ML-r2SCAN+rVV10 gives amorphous As$_{25}$Te$_{17}$Ge$_{10}$Se$_{48}$ (remark: a learned potential made the glass) a formation energy per atom of -0.04 eV atom⁻¹.